Crystal & Functional & Remark & n-type Schottky barrier height [eV] \\
\hline
InAlAs$_{2}$(001)–Nb$_{3}$Pt interface & ML-r2SCAN with HSE06 band edges & this method failed a lab check & 0.56 \\